Estimates, from a fitted model

# ML-estimated lattice part of the thermal conductivity [W/(m K)]; ML-estimated melting point [K]; ML-estimated highest phonon frequency [cm^-1]; ML-estimated atomic volume [Å³]
Dy₃InSe₆ 1.2 1500 220 25.7
Te₃Os 5.0 1400 210 25.2
Ag₀.₉₅Zn₀.₀₅InSe₂ 0.47 1200 220 27.1
TaSnW 6.7 2100 230 18.17
BaCu₂O₀.₀₂Te₁.₉₈ (space group Pnma) 0.59 1400 200 25.5
YbBe₂Sb₂ 6.5 1500 460 21.5
ordered Sn₀.₄SiGe₀.₆Te₃ 0.76 790 480 30.5
RbBTe₃ 0.65 760 690 32.8
SnAuN 8 1000 650 18.10
Na₂Cd(GeO₃)₂ 2.4 1300 850 13.84
MgTiNi1.2Pd0.8Bi2 2.5 1200 280 19.87
Sr₃BSb₃ 1.3 1300 660 32.3
Ba5Al2Sb6 0.79 1400 260 36.6
Cs2BeO2 (space group P21/c) 1.0 1100 880 21.4
Eu₀.₀₄₇Yb₀.₈₉₃Sn₄Sb₁₂.₀₇ 0.8 800 170 28.9
YMgNi₂P₂ 5.0 1600 360 15.18